A fitted model's guesses for known or invented materials (not first-principles results)

ML-r²SCAN+rVV10 run on Ag(100)/ML GaS junction finished: unrelaxed work of separation = 0.47 J/m²
ML-r²SCAN+rVV10 run on NbN(100)/ML SnO junction finished: unrelaxed work of separation = 1.16 J/m²
ML-r²SCAN+rVV10 run on Ca2N/ML HfSe2 junction finished: unrelaxed work of separation = 1.83 J/m²
ML-r²SCAN+rVV10 run on NbC(100)/ML PtTe2 junction finished: unrelaxed work of separation = 0.88 J/m²
ML-r²SCAN+rVV10 run on TiSe2/ML GaSe junction finished: unrelaxed work of separation = 0.25 J/m²
ML-r²SCAN+rVV10 run on Rh(100)/ML PtS2 junction finished: unrelaxed work of separation = 2.17 J/m²
ML-r²SCAN+rVV10 run on NiSi2(111)/ML GaSe junction finished: unrelaxed work of separation = 0.32 J/m²
ML-r²SCAN+rVV10 run on monolayer SnO on W(111) finished: unrelaxed work of separation = 2.26 J/m²
ML-r²SCAN+rVV10 run on monolayer MoTe2 on Ti3C2Cl2 finished: unrelaxed work of separation = 0.26 J/m²
ML-r²SCAN+rVV10 run on Ta2Se/ML MoTe2 junction finished: unrelaxed work of separation = 0.34 J/m²
ML-r²SCAN+rVV10 run on WSi2(110)/ML GaTe junction finished: unrelaxed work of separation = 0.87 J/m²
ML-r²SCAN+rVV10 run on ZrTe2/ML ZrNCl junction finished: unrelaxed work of separation = 0.21 J/m²
ML-r²SCAN+rVV10 run on Ca2N/ML arsenene junction finished: unrelaxed work of separation = 1.72 J/m²
ML-r²SCAN+rVV10 run on monolayer MoSSe (Se side down) on Zr(0001) finished: unrelaxed work of separation = 2.10 J/m²
ML-r²SCAN+rVV10 run on monolayer SnSe2 on graphite finished: unrelaxed work of separation = 0.29 J/m²
ML-r²SCAN+rVV10 run on Ga(010)/ML antimonene junction finished: unrelaxed work of separation = 0.97 J/m²
ML-r²SCAN+rVV10 run on monolayer PtSe2 on Sn(101) finished: unrelaxed work of separation = 0.48 J/m²
ML-r²SCAN+rVV10 run on TiC(100)/ML α-In2Se3 (tetrahedral In down) junction finished: unrelaxed work of separation = 0.34 J/m²
ML-r²SCAN+rVV10 run on NbSe2/ML phosphorene junction finished: unrelaxed work of separation = 0.31 J/m²
ML-r²SCAN+rVV10 run on Os(0001)/ML PtS2 junction finished: unrelaxed work of separation = 1.91 J/m²
ML-r²SCAN+rVV10 run on monolayer MoSi2N4 on HfN(100) finished: unrelaxed work of separation = 0.83 J/m²
ML-r²SCAN+rVV10 run on Pb(100)/ML PbI2 junction finished: unrelaxed work of separation = 0.22 J/m²
ML-r²SCAN+rVV10 run on In(101)/ML InSe junction finished: unrelaxed work of separation = 0.35 J/m²
ML-r²SCAN+rVV10 run on CoSi2(111)/ML WSi2N4 junction finished: unrelaxed work of separation = 0.34 J/m²
ML-r²SCAN+rVV10 run on TiN(110)/ML Sb2Te3 junction finished: unrelaxed work of separation = 1.62 J/m²
ML-r²SCAN+rVV10 run on AuAl2(111)/ML PdS2 junction finished: unrelaxed work of separation = 1.42 J/m²
ML-r²SCAN+rVV10 run on monolayer SnSe2 on AuAl2(111) finished: unrelaxed work of separation = 2.40 J/m²
ML-r²SCAN+rVV10 run on ZrSiS/ML ZrNCl junction finished: unrelaxed work of separation = 0.24 J/m²
ML-r²SCAN+rVV10 run on VN(100)/ML α-In2Se3 (octahedral In down) junction finished: unrelaxed work of separation = 0.75 J/m²
ML-r²SCAN+rVV10 run on Mo(110)/ML SnSe2 junction finished: unrelaxed work of separation = 6.36 J/m²
ML-r²SCAN+rVV10 run on In(001)/ML Bi2Te3 junction finished: unrelaxed work of separation = 0.42 J/m²
ML-r²SCAN+rVV10 run on TaN(110)/ML Sb2Te3 junction finished: unrelaxed work of separation = 2.97 J/m²